Compound	Symmetry	Case	Functional	Remark	Result
copper tungsten selenide	I-42m, #121	(101) face	ML-r²SCAN	-	E_vac − E_VBM 5.36 eV
Cs5SnP3	Pnma	-	ML-r²SCAN	-	low-frequency dielectric constant 12.5
Y5Mn22ZnPd46	Pmmm, #47	(012) face	ML-RPBE	-	oxygen adsorption energy calculated with the RPBE functional -0.45 eV
amorphous CuAlZr alloy (atomic ratio Cu:Al:Zr = 53:27:20)	-	-	ML-r²SCAN	a learned potential made the glass	ρ 6.63 g cm⁻³
La0.6Zn0.4O1.3/GaN stack	-	-	ML-r2SCAN with hybrid band edges	a learned potential made the glass; this method failed a lab check	conduction-edge offset (La0.6Zn0.4O1.3 relative to GaN) 0.99 eV
Ta(110)/MgCO3(10−14) (calcite type) stack	-	-	ML-r2SCAN+rVV10 with HSE06 band edges	-	electron Schottky barrier 2.25 eV
K4Au2SbAs	Amm2, #38	neutral K vacancy (VK), μ_K at the K-rich limit	ML-r2SCAN+rVV10	-	energy of formation 1.87 eV
SrTc2F10	C2/c	(100) surface, from the bulk band edges	ML-HSE	-	E_vac − E_VBM 8.87 eV